Task: estimate the ML-r²SCAN result for monoclinic KLiAc₂N₄H₄ (Cm, no. 8).
Answer: E_f -0.8 eV per atom

Q: What does ML-r2SCAN on a learned potential's paths give for Si migration by the vacancy mechanism in Ti4GeSi3 (P21/m) (path: the easiest)?
A: The migration barrier E_m is 0.9 eV.

Task: estimate the ML-r²SCAN result for the dilute limit of La doping in niobium metal.
Answer: solution energy relative to the elemental solute 2.0 eV

Task: estimate the ML-r²SCAN result for the (011̄5) surface plane of rhombohedral Sc₄MnGa₃ (R3̄m, no. 166).
Answer: electron work function 3.5 eV

Q: What does ML-r2SCAN+rVV10 give for amorphous In46Ge25Mg20W9 oxide (remark: a learned potential made the glass)?
A: The modulus of elasticity is 94 GPa.

Task: estimate the ML-r²SCAN result for the dilute limit of Pd doping in aluminum.
Answer: solution energy relative to the elemental solute -1.5 eV

Task: estimate the ML-r2SCAN+rVV10 result for triclinic SnSrS (P1̄, no. 2).
Answer: average lattice thermal conductivity κ_L at 300 K without isotope scattering (Boltzmann transport equation, r2SCAN) 1.8 W/(m K)

Q: What does ML-r2SCAN+rVV10 give for amorphous Sn₂₃Hf₈.₁La₂.₇O₆₆.₂ (remark: a learned potential made the glass)?
A: The dens. is 7.2 g/cc.